{"compound": "LuKAs2Se5", "space_group": "Pbca", "method": "ML-r2SCAN+rVV10", "B_0 [GPa]": 26.5}
{"compound": "MnPtF6", "space_group": "P-1", "method": "ML-DFT-r2SCAN", "B_0 [GPa]": 33.0}